Estimates, from a fitted model

The accepted ML-estimated Debye temperature Θ_D of Sb3Pd is 245 K.

The accepted ML-estimated Debye temperature Θ_D of Sr2PbGe0.68W0.32O6 is 348 K.

The accepted ML-estimated Debye temperature Θ_D of PrPSe is 298 K.

The accepted ML-estimated Debye temperature Θ_D of manganese diphosphide is 807 K.

The accepted ML-estimated Debye temperature Θ_D of BRu2 is 500 K.

The accepted ML-estimated Debye temperature Θ_D of Pd5CdSb is 298 K.

The accepted ML-estimated Debye temperature Θ_D of Zr2Fe3Ge5 is 477 K.

The accepted ML-estimated Debye temperature Θ_D of CuGeFe2 is 341 K.

The accepted ML-estimated Debye temperature Θ_D of YbBi is 152 K.

The accepted ML-estimated Debye temperature Θ_D of LuNi2B2N is 447 K.